formula	space group	system	method	remark	(+/0) charge transition level above the VBM [eV]
CsSe<sub>3</sub>Sn	P-1, no. 2	As at the Se position (As<sub>Se</sub>)	ML-r2SCAN+rVV10 with HSE06 band edges	further charges may be stable	0.93
BeCl<sub>2</sub> (beryllium dichloride)	Ibam, no. 72	O at the Cl position (O<sub>Cl</sub>)	ML-DD-RSH-CAM	further charges may be stable	2.51
Y<sub>2</sub>Mo<sub>3</sub>O<sub>12</sub> (yttrium molybdate)	Pba2, no. 32	N at the O position (N<sub>O</sub>)	ML-r2SCAN with HSE06 band edges	further charges may be stable	1.24
Ge3Si13	P1	P on Ge's site	ML-HSE06	further charges may be stable	1.06